| crystal | space group | method | C44 [GPa] |
|---|---|---|---|
| SiNi16GeRh4 | Im-3 | ML-r2SCAN meta-GGA | 112.2 |
| trigonal ordered Ba0.75Sr0.25Mg2 | P3m1, trigonal | ML-r2SCAN meta-GGA | 14.1 |
| monoclinic Ba2Cu2TiSb5 | C2/m, monoclinic | ML-r2SCAN+rVV10 | 29.6 |
| Sr2IZnBi4 | I-4m2 | ML-r2SCAN+rVV10 | 13.0 |
| rhombohedral Mn6Zn7 | R-3m, rhombohedral | ML-r2SCAN meta-GGA | 52.8 |
| orthorhombic Ca2Ge | - | ML-r2SCAN meta-GGA | 25.1 |
| monoclinic Ba2NbSO6 | C2/m, monoclinic | ML-r2SCAN+U | 34.4 |
| tetragonal Ti6Al7 | P4/m, tetragonal | ML-r2SCAN meta-GGA | 108.0 |